Estimates, from a fitted model

ML-estimated band gap [eV]
In<sub>2</sub>Ag<sub>2</sub>SiS<sub>6</sub> | 2.41
AgGa<sub>3</sub>Na<sub>6</sub>Se<sub>8</sub> | 2.43
ScSI | 2.66
Sr<sub>0.7</sub>Eu<sub>0.3</sub>CuSeF | 2.35
Ho2MnO3F2 | 4.62
Co<sub>3</sub>Sc<sub>2</sub>F<sub>12</sub> | 4.75
CaSr<sub>2</sub>O<sub>2</sub>Cl<sub>2</sub> | 5.74
K2Hg3Ge2Te8 | 1.10